compound, symmetry, functional, bulk modulus [GPa]
SrLuIn4Pt4, I4/mmm, ML-r2SCAN, 102
HfTi2TaAu2N2, P21/m, ML-r2SCAN, 195
AcCu3Zn4O12, "P-1, triclinic", ML-r2SCAN, 146
Sr18GaAg4Rh3, "R3m, rhombohedral", ML-r2SCAN+rVV10, 20.4
Ba2Pd3Bi5, "Ibam, orthorhombic", ML-r2SCAN+rVV10, 63
Te4AsP3Se2, "R-3m, rhombohedral", ML-r2SCAN, 27.5
NiCuCd2Zn2, "Amm2, orthorhombic", ML-r2SCAN+rVV10, 113
Li2PrBO4, "I-42m, tetragonal", ML-r2SCAN, 140